Values estimated by a neural network for known or invented materials.

- hexagonal NiSb(10-10) deposited on hexagonal Pm(0001): ML-r²SCAN+rVV10 (remark: this method failed a lab check) separation work 2.6 J m⁻²
- cubic ZnSe(110) deposited on tetragonal ZnSnP2(110), lattice match 2: ML-r²SCAN+rVV10 (remark: this method failed a lab check) separation work 1.5 J m⁻²
- tetragonal SrHBr(001) deposited on orthorhombic BaNb2O6(021), lattice match 3: ML-r²SCAN+rVV10 (remark: this method failed a lab check) separation work 0.3 J m⁻²
- cubic LaSb(100) deposited on cubic TiO2(111): ML-r²SCAN+rVV10 (remark: this method failed a lab check) separation work 0.8 J m⁻²
- Pm-3m BaNbO3(111) on C2/m HgCdO2(11-1), fit 2: ML-r²SCAN+rVV10 (remark: this method failed a lab check) separation work 3.6 J m⁻²
- tetragonal Zr2Ni(110) deposited on tetragonal Sr4P2O(001): ML-r²SCAN+rVV10 (remark: this method failed a lab check) separation work 1.7 J m⁻²
- R-3c AlF3(0001) on Pnma SrCaGe(001): ML-r²SCAN+rVV10 (remark: this method failed a lab check) separation work 1.6 J m⁻²
- cubic PbS(100) deposited on hexagonal AlN(10-10): ML-r²SCAN+rVV10 (remark: this method failed a lab check) separation work 1.1 J m⁻²